Surrogate-model predictions for known or invented materials:

Calculations on CoGeOSr [P4/nmm, tetragonal] with ML-DFT-r2SCAN yield a minimum unscreened ħω_p over polarizations of 0.74 eV.